Estimates from a network trained on simulations for possibly hypothetical materials

ML-HSE06 hybrid DFT run on tetragonal BaNiRuAs₂ (I-4m2, No. 119) finished: predicted energy gap = 0.0 eV
ML-r²SCAN+rVV10 run on amorphous Zn₀.₄₅Sn₀.₂₈In₀.₂Ca₀.₀₇O₁.₃₈ (remark: a learned potential made the glass) finished: mass density = 6.1 g cm⁻³
ML-r²SCAN+rVV10 run on orthorhombic LaRh (010) on a cubic GaAs (100) substrate, fit 2 (remark: this method failed a lab check) finished: work of separation = 2.1 J/m2
ML-r2SCAN meta-GGA run on tetragonal Hf₁₂Ta₃NiGe₁₁ (I4/mcm, No. 140) finished: predicted energy gap = 0.0 eV
ML-r²SCAN with HSE06's shift run on amorphous Bi20Sb14Se32Te34 (remark: a learned potential made the glass; this method failed a lab check) finished: predicted Tauc gap = 1.0 eV
ML-r²SCAN+rVV10 with HSE06 band edges run on tetragonal SnO₂ (100) deposited on trigonal La₂O₃ (0001) finished: hole barrier from SnO₂ into La₂O₃ = -1.0 eV
ML-r2SCAN meta-GGA run on trigonal Mg₄Ta₂O₉ (P-3c1, No. 165), for T = 300 K finished: κ_lat without phonon-isotope scattering = 8 W/m-K
ML-r2SCAN meta-GGA run on Ir2Ru (Cmcm) finished: E_f = 0.0 eV/atom
ML-r2SCAN meta-GGA run on triclinic KReO₄(01-1) surface (P-1, No. 2), from the bulk band edges finished: ionization potential (IP) = 7.7 eV
ML-r²SCAN+D3 run on amorphous Ga₀.₃₃Te₀.₆Se₀.₀₇ (remark: a learned potential made the glass) finished: formation energy = -0.2 eV/atom
ML-r2SCAN meta-GGA run on tetragonal CaTi₈(100) surface (I4/mmm, No. 139) finished: WF = 3.2 eV
ML-r2SCAN meta-GGA run on fcc Ag, isolated Ni impurity finished: solution energy relative to the elemental solute = 0.9 eV
ML-r²SCAN+U run on monoclinic LiV₅PtPbO₁₅ (P2₁, No. 4) finished: bulk elastic modulus = 44 GPa
ML-r2SCAN meta-GGA run on triclinic SrW₂O₇(11-1) surface (P1, No. 1) finished: ionization potential (IP) = 7.3 eV
ML-DFT (PBEsol) run on MgPd6Sn (Fm-3m), (211) surface finished: surface energy = 1.6 J/m2
ML-HSE06 hybrid DFT run on rhombohedral LaCoO₃ finished: predicted energy gap = 2.6 eV
ML-r2SCAN meta-GGA run on cubic Cs₂LiTlF₆ (Fm-3m, No. 225) finished: static εr = 10
ML-r2SCAN meta-GGA run on tetragonal Y₄AlGaCu₂ (P4/mmm, No. 123) finished: E_f = -0.4 eV/atom
ML-r²SCAN+D3 run on amorphous Ga₀.₀₇Sb₀.₁Te₀.₃Se₀.₅₃ (remark: a learned potential made the glass) finished: predicted Eg excluding tail states = 1.0 eV
ML-r2SCAN meta-GGA run on tetragonal Nb₃Ir₃Au₂ (P4₂/n, No. 86) finished: bulk elastic modulus = 244 GPa
ML-r²SCAN+rVV10 with HSE06 band edges run on R-3m BaNiF6(11-20) on R-3m CuRhO2(01-12) finished: hole barrier from BaNiF₆ into CuRhO₂ = -2.5 eV
ML-HSE06 hybrid DFT run on C6H5Cl3KNO5Ru (P-1) finished: E_f = -0.7 eV/atom
an ML model of an optimally tuned hybrid with spin-orbit coupling run on triclinic LaTa₂SiN₆ (P1, No. 1) finished: predicted energy gap = 1.4 eV
ML-r²SCAN+rVV10 run on amorphous Ge₀.₁₈Sb₀.₅₉Te₀.₂₃ (remark: a learned potential made the glass) finished: mass density = 5.9 g cm⁻³